# Output of a DFT surrogate

We ran ML-r2SCAN+rVV10 on glassy In20As28Te52 (at.%) (remark: a learned potential made the glass) and found that its ρ is 5.57 g/cm³.

We ran ML-r2SCAN+rVV10 on glassy Si0.39B0.32Al0.29O0.727N0.645 (remark: a learned potential made the glass) and found that its ρ is 2.63 g/cm³.

When amorphous Ti27Sb8Te65 is calculated with ML-r2SCAN+rVV10 (remark: a learned potential made the glass), the ρ is 5.35 g/cm³.

We ran ML-r2SCAN+rVV10 on amorphous Si45La29Ba26 oxide (remark: a learned potential made the glass) and found that its ρ is 4.62 g/cm³.

We ran ML-r2SCAN+rVV10 on glassy (ZnO)0.56(SnO2)0.297(In2O3)0.143 (remark: a learned potential made the glass) and found that its ρ is 6.32 g/cm³.

When amorphous Ag23Te50Se27 is calculated with ML-r2SCAN+rVV10 (remark: a learned potential made the glass), the ρ is 6.38 g/cm³.

We ran ML-r2SCAN+rVV10 on glassy Al0.38B0.33Si0.29O0.658N0.658 (remark: a learned potential made the glass) and found that its ρ is 2.70 g/cm³.

We ran ML-r2SCAN+rVV10 on glassy In21Ge47S32 (at.%) (remark: a learned potential made the glass) and found that its ρ is 4.82 g/cm³.